Learned estimates of DFT results for known or invented materials.

ML-r²SCAN and r²SCAN+rVV10 predicts that MgSe (space group P3₂21, no. 154) has an electronic permittivity of 4.66.

ML-DFT-HSE06 predicts that CuF₁₁KZr₂ (space group P1̄, no. 2) has an electronic permittivity of 2.18.

ML-r²SCANh gives Al₂Ca₆GaO₁₈Sb₃ (space group P1̄, no. 2) an electronic permittivity of 3.60.

ML-DFT-r2SCAN predicts that C₄O₁₁Ra₃ (space group P2, no. 3) has an electronic permittivity by r2SCAN of 2.70.

ML-DFT-r2SCAN gives Fr₂GdI₆Na (space group Fm3̄m, no. 225) an electronic permittivity by r2SCAN of 3.45.

ML-DFT-HSE06 gives BiNbO₈Sr₄ (space group Cmmm, no. 65) an electronic permittivity of 4.19.

ML-DFT-r2SCAN gives BeCu₂O₄Si (space group P222, no. 16) an electronic permittivity by r2SCAN of 4.30.

ML-DFT-HSE06 predicts that Ge₂Mg₂O₁₂SeTe (space group P312, no. 149) has an electronic permittivity of 3.46.

ML-DFT-HSE06 gives Al₅F₁₅NaO₄P (space group C2/c, no. 15) an electronic permittivity of 1.94.

ML-DFT-HSE06 gives BaCa₄FeH₁₂ (space group P6₃/m, no. 176) an electronic permittivity of 3.83.

ML-DFT-HSE06 gives AcBi₄Ga₃O₁₂ (space group P6₃mc, no. 186) an electronic permittivity of 4.87.

ML-DFT-HSE06 gives MgSO₄·2H₂O (space group C2/c, no. 15) an electronic permittivity of 2.28.

ML-DFT-r2SCAN predicts that MoO₆TeZn (space group P2₁2₁2, no. 18) has an electronic permittivity of 4.58.

ML-r²SCAN and HSE06 predicts that CuNb3O9 (space group Cc) has an electronic permittivity of 6.26.

ML-DFT-HSE06 predicts that BiLaO₄Zn (space group P4̄2₁m, no. 113) has an electronic permittivity of 4.85.

ML-DFT-r2SCAN predicts that AsBaHMg (space group P3m1, no. 156) has an electronic permittivity by r2SCAN of 6.71.

ML-DFT-HSE06 gives CsB3H8 (space group Pmn21) an electronic permittivity of 2.46.

ML-DFT-HSE06 gives Ba₃Bi₈Ca₂₁P₈ (space group R3̄c, no. 167) an electronic permittivity of 8.4.

ML-DFT-r2SCAN gives LiSbSi2O6 (space group C2/c) an electronic permittivity by r2SCAN of 3.16.

ML-DFT-HSE06 predicts that CaZnOTe (space group P63mc) has an electronic permittivity of 5.50.

ML-DFT-HSE06 gives AcF₂ScTe₂ (space group Pmmn, no. 59) an electronic permittivity of 6.48.

ML-DFT-HSE06 predicts that Co₃Cr₂O₈ (space group P1, no. 1) has an electronic permittivity of 7.45.

ML-r²SCAN and PBEsol+U gives AlPSe₄Zn (space group Imma, no. 74) an electronic permittivity of 11.6.

ML-DFT-HSE06 gives BiMnO₆Ra₂ (space group Cc, no. 9) an electronic permittivity of 5.19.